| formula | functional | remark | Schottky barrier to the conduction band [eV] |
|---|---|---|---|
| Rh2Sn deposited on BAs (001) | ML-r2SCAN with HSE06 band edges | this method failed a lab check | 1.48 |
| ScAg on H-terminated diamond(001) | ML-r2SCAN with HSE06 band edges | this method failed a lab check | 4.47 |
| ScPt3 deposited on β-Ga2O3 (100) | ML-r2SCAN with HSE06 band edges | this method failed a lab check | 0.42 |
| MgB2 deposited on H-terminated diamond (111) | ML-r2SCAN with HSE06 band edges | this method failed a lab check | 4.78 |